Surrogate-model predictions

- Ni(100) [Fm3̄m]/CaCd₂P₂(0001) [P3̄m1] interface: ML-estimated r2SCAN+rVV10 (remark: this method failed a lab check: work of separation) work of separation 2.26 J/m²
- Pm-3n W(110) on C2/c YNbO4(010): ML-estimated r2SCAN+rVV10 (remark: this method failed a lab check: work of separation) work of separation 1.51 J/m²
- PtCoO₂(0001) [R3̄m]/LaRu₂(111) [Fd3̄m] interface: ML-estimated r2SCAN+rVV10 work of separation 4.7 J/m²
- Sr(111) on LaAlO3(10−14) (rhombohedral perovskite structure): ML-estimated r2SCAN+rVV10 (remark: this method failed a lab check: a work of adhesion's change between two substrates) work of separation 1 J/m²
- LaRh(010) [Cmcm]/SrCaSi(001) [Pnma] interface: ML-estimated r2SCAN+rVV10 (remark: this method failed a lab check: work of separation) work of separation 1.2 J/m²
- Mo(110) on Nb-ended Nb2AlC(0001) (211 MAX structure): ML-estimated r2SCAN+rVV10 (remark: this method has passed no lab check, and failed one on pairs that react) work of separation 5.39 J/m²
- TiSi₂(021) [Cmcm]/LaCuO₃(101̄4) [R3̄c] interface: ML-estimated r2SCAN+rVV10 work of separation 3.17 J/m²
- GaGeTe(0001) [R3̄m]/BeTe(111)B [F4̄3m] interface: ML-estimated r2SCAN+rVV10 work of separation 0.19 J/m²
- Al₆Ge₅(101̄1) [R3̄c]/Ge₂ON₂(100) [Cmc2₁] interface: ML-estimated r2SCAN+rVV10 work of separation 3.03 J/m²
- Fm-3m Pt(111) on Fm-3m Ac(100): ML-estimated r2SCAN+rVV10 work of separation 4.07 J/m²
- Ca(111)–zircon-type HfSiO₄(100) interface: ML-estimated r2SCAN+rVV10 (remark: this method failed a lab check: a work of adhesion's change between two substrates) work of separation 1.34 J/m²
- Cmcm HfTe5(021) on P6/mmm ThNi2(10-11): ML-estimated r2SCAN+rVV10 work of separation 2.14 J/m²
- P63/mmc Cd(10-11) on Pm-3n Mo3Ga(111): ML-estimated r2SCAN+rVV10 work of separation 2.82 J/m²
- BaAg₅(0001) [P6/mmm]/MnSb(101̄0) [P6₃/mmc] interface: ML-estimated r2SCAN+rVV10 work of separation 1.34 J/m²
- P63/mmc Li3P(0001) on F-43m BeSe(100): ML-estimated r2SCAN+rVV10 work of separation 1.13 J/m²
- HfRu(110) [Pm3̄m]/K₂O(110) [Fm3̄m] interface: ML-estimated r2SCAN+rVV10 (remark: this method failed a lab check: work of separation) work of separation 2.01 J/m²
- ScPd₃(100) [Pm3̄m]/Co₂MnAl(100) [Fm3̄m] interface: ML-estimated r2SCAN+rVV10 work of separation 4.73 J/m²
- P63/mmc Ti(10-10) on I4/mcm CuAl2(110): ML-estimated r2SCAN+rVV10 work of separation 3.87 J/m²
- Yb(100) [Fm3̄m]/MgAl₂O₄(100) [Fd3̄m] interface: ML-estimated r2SCAN+rVV10 (remark: this method failed a lab check: work of separation) work of separation 2.04 J/m²
- P4/mmm PdHg(110) on P42/mnm FeGa3(111): ML-estimated r2SCAN+rVV10 (remark: this method failed a lab check: work of separation) work of separation 2.23 J/m²
- Mo₅Ge₃(101) [I4/mcm]/YPd₃(111) [Pm3̄m] interface: ML-estimated r2SCAN+rVV10 work of separation 3.19 J/m²
- Be(101̄1) [P6₃/mmc]/C(111) [Fd3̄m] interface: ML-estimated r2SCAN+rVV10 (remark: this method failed a lab check: work of separation) work of separation 4.98 J/m²
- Cmce BaB2Se6(001) on Fm-3m ScN(100): ML-estimated r2SCAN+rVV10 work of separation 0.43 J/m²
- NiSi₂(111) [Fm3̄m]/V₃S(100) [I4̄2m] interface: ML-estimated r2SCAN+rVV10 work of separation 2.96 J/m²